In place of calculations or measurements, all entries below give a machine-learned model's estimate of what the named method would yield. Some random noise has been added.

Density functional theory with ML-predicted HSE06 puts the defect binding energy (pair and separate parts all uncharged, positive means bound) for W substituting for Si immediately neighbouring the Mn_i defect in Si (Fd-3m) at about 2.1 eV.
Checked the ML-predicted r2SCAN+rVV10 relaxed interfacial work of separation for MoO2(-101) (tugarinovite structure) coated with Pd(111), with a sheet density of 6.2e14 F atoms per cm² at the boundary (remark: this method has passed no lab check, and failed one on pairs that react) and got 1.7 J/m².
Based on ML-predicted HSE06, the pairing energy (isolated neutral defects minus neutral pair, positive if bound) for a defect pair in bixbyite Sc2O3 with the La_Sc substitutional defect next to interstitial Zn is estimated at 0.4 eV.
The short answer is that the ML-predicted HSE06 interstitial binding energy (relative to the existing neutral cluster and a distant neutral interstitial, positive if bound) for a vacant site bordered by one Se in substitutional positions in germanium after capturing a single Pt interstitial is about 3.4 eV.
For a system consisting of a single Hf interstitial at the plane of contact between amorphous TiO2 and Ge(001) (remark: an idealized interface; a learned potential made the glass), the ML-predicted r2SCAN dopant segregation energy is about -5.5 eV.
If you need the complex binding energy (sum of the two neutral formation energies minus that of the neutral pair) for the nearest-neighbour configuration of the Ru_i defect and substitutional Te on the O site in Si2N2O (Cmc21), ML-predicted HSE06 gives about 0.5 eV.
If you need the relaxed separation energy per unit area for an interface holding 7.9 atoms/nm² of B between La(111) and VB(101) (CrB structure) (remark: not checked against measurements), ML-predicted r2SCAN gives about 3.3 J/m2.
The value we adopt for the ML-predicted r2SCAN segregation energy per dopant atom of a single B interstitial at the junction of Hf2Au (relaxed from COD 1510176) and Ge(110) (remark: an idealized interface) is -4.10 eV.
When the vacancy-dopant cluster SnNV in Ge is treated with ML-predicted HSE06, the total complex binding energy (summed formation energies of the neutral constituents minus that of the neutral cluster) is about 2.2 eV.
In this work, the interfacial segregation energy (energy at the preferred interface site, taking the semiconductor interior as zero) for Cu at an interstitial site at an interface site in the TiAl2/Si(110) stack (remark: an idealized interface) at the ML-predicted r2SCAN level is -1.7 eV.
